These calculated values have been blurred a little, so none is exact.

Modelling Ge on In's site next to N on O's site in bixbyite In2O3 (Ia-3) with approximate r²SCAN, one finds that the relative energy of the most stable configuration found at 4.55 Å separation (q = 0, closest pair set to zero) is 0.24 eV.
The short answer is that the approximate r²SCAN relative energy of the most stable configuration found at 4.7 Å separation (q = 0, closest pair set to zero) for a S_As-Be_Ga pair in GaAs (gallium arsenide) is 0.0 eV.
Note on N on O's site next to P on Si's site in ZrSiO4 (I41/amd): relative energy of the most stable configuration found at 3.32 Å separation (q = 0, closest pair set to zero) with approximate r²SCAN is 0.86 eV.
In the case of vanadium at the silicon position neighboring beryllium at the silicon position in 4H-silicon carbide, the relative energy of the most stable configuration found at 4.36 Å separation (q = -1, closest pair set to zero) from approximate r²SCAN is about 0.80 eV.
Using approximate r²SCAN, we find that the relative energy of the most stable configuration found at 4.54 Å separation (q = +1, closest pair set to zero) for a Zr_Hf-Ta_Hf pair in monoclinic hafnium oxide (P21/c) is 0.07 eV.
As for a N_O-Mg_Hf pair in monoclinic hafnium oxide (P21/c), the relative energy of the most stable configuration found at 4.02 Å separation (q = -3, closest pair set to zero) with approximate r²SCAN comes out at -0.39 eV.
Property: relative energy of the most stable configuration found at 4.02 Å separation (q = -3, closest pair set to zero); system: an In_Hf-C_O pair in monoclinic hafnium oxide; approximate r²SCAN value: 0.15 eV.
The value we adopt for the approximate r²SCAN relative energy of the most stable configuration found at 4.04 Å separation (q = -2, closest pair set to zero) of a N_O-La_Hf pair in hafnon (hafnium silicate) is about -0.7 eV.
In the approximate r²SCAN description of a S_C-Ge_Si pair in 4H-silicon carbide, the relative energy of the most stable configuration found at 3.61 Å separation (q = +2, closest pair set to zero) is about 0.0 eV.
For a Sc_Al-S_N pair in AlN (aluminum nitride), the relative energy of the most stable configuration found at 4.37 Å separation (q = +1, closest pair set to zero) at the approximate r²SCAN level of theory is about -0.17 eV.
We report the approximate r²SCAN relative energy of the most stable configuration found at 5.68 Å separation (q = -2, closest pair set to zero) for a Ga_Ge-Al_Ge pair in Ge (germanium) as about -0.5 eV.
